Wherever a method is named below, the value is a machine-learned estimate of what it would give, not a calculation or measurement. Some random noise has been added.

The neutral complex binding energy that ML-HSE06 assigns to a complex of an extra F atom between lattice sites and the Na_i defect at nearest-neighbour separation in SiGe (F-43m) is about 1.1 eV.
The table lists the ML-HSE06 pair dissociation energy (energy needed to split the neutral pair into isolated neutral defects) for the Zn_Ge substitutional defect and O at an interstitial site on neighbouring sites in SiGe, ordered as zinc blende (the real alloy is random) as 1.0 eV.
In ML-HSE06, the trapping energy (energy released when the neutral cluster binds one more neutral interstitial) associated with a dopant-vacancy complex of composition SiV in Ge (Fd-3m) after capturing a single Nb interstitial is 3.7 eV.
With exchange and correlation described by ML-HSE06, the binding energy (energy released when two neutral defects form a neutral pair) for a defect pair in SiGe (F-43m) with Cr at an interstitial site next to Co at an interstitial site is 0.8 eV.
Note on a single Fe atom replacing Ge directly beside an interstitial N atom in Ge (Fd-3m): binding energy (energy released when two neutral defects form a neutral pair) with ML-HSE06 is about 1.9 eV.
Our ML-HSE06 estimate of the binding energy (neutral pair relative to its separate neutral parts, positive if bound) for the nearest-neighbour pair of Cd substituting for Ge and Ca occupying one Ge site in SiGe (F-43m) is about 1.0 eV.
For Ge containing W at an interstitial site and an extra H atom between lattice sites as nearest neighbours, the ML-HSE06 pair binding energy (energy of the isolated neutral defects minus that of the neutral pair) is 1.9 eV.
For a system consisting of the nearest-neighbour pair of the Zn-on-Ge substitution and the Pd interstitial in SiGe, the ML-HSE06 pair binding energy (neutral charge states, negative if unbound) is 1.47 eV.
The pair stabilization energy (energy saved by combining two neutral defects into a neutral complex) that ML-HSE06 assigns to the nearest-neighbour pair of the Br_Si substitutional defect and an extra Ag atom between lattice sites in Si (Fd-3m) is 1.4 eV.
Method: ML-HSE06; property: defect-pair binding energy (all species neutral, positive for attraction); structure: one Mg atom in place of a host Ge atom and the Y_Ge substitutional defect side by side in Ge; value: 2.37 eV.
